Estimates, from a fitted model

# ML-estimated electronic permittivity; ML-estimated band gap [eV]
In6Mg3PtS20Sn3, 6.4, 1.9
Al5Fe2B3O15, 3.42, 3.1
Ce2Al2SiS8, 5.01, 2.7
magnesium manganese sulfide (MgMn2S3), 6.1, 2.9
bismuth yttrium vanadium oxide (Bi0.21Y0.79VO4), 4.31, 3.0
Al0.64In0.13Ga0.23N0.8P0.2, 5.3, 3.2
GeS0.23Se0.77, 13.3, 1.3
barium zinc cobalt oxide (Ba2Zn2Co12O22), 6.0, 1.2
Sb2SeSn2Te4, 37.3, 0.51
Ho0.05P0.95I3 [P63], 6.0, 2.3
lanthanum ruthenium sulfide (LaRuS3), 12.0, 0.48
tin hafnium oxide (SnHfO3), 4.75, 2.8
Cs2CaCl4, 2.54, 7.8
CsLuICl3, 3.00, 5.2
iron gallium oxide (Fe4Ga2O9), 4.98, 2.2
cobalt sulfide (CoS3), 12.4, 1.2